crystal  symmetry  case  functional  lattice thermal conductivity [W/(m K)]
monoclinic ScAlH2O4  P2, no. 3  at 300 K  ML-DFT-r2SCAN  11.1
Nb2PtO6  C2/m  at 300 K  ML-r2SCAN+U+rVV10  8.9
LiAl5In10Ag2Se24  Immm  at 300 K  ML-r2SCAN+rVV10  1.13
ScAsO4  I41/amd  at 300 K  ML-DFT-r2SCAN  9.4
tetragonal actinium oxybromide (AcOBr)  P4/nmm, no. 129  at 300 K  ML-DFT-r2SCAN  5.0
tetragonal Nb2Ir2InSb  I-42d, no. 122  at 300 K  ML-DFT-r2SCAN  15.8
MgSr2CrN4  Pmn21  at 300 K  ML-DFT-r2SCAN  4.5
rhombohedral YInTeO  R3m, no. 160  at 300 K  ML-r2SCAN+rVV10  1.61
triclinic CuVF6  P-1, no. 2  at 300 K  ML-DFT-r2SCAN  4.3
monoclinic CoMgInTe3  Cm, no. 8  at 300 K  ML-r2SCAN+rVV10  3.59
cubic Sc3Cu3Sb4  I-43d, no. 220  at 300 K  ML-DFT-r2SCAN  1.91
Lu9Nb4Al3O32  Cm  at 300 K  ML-r2SCAN+U  3.7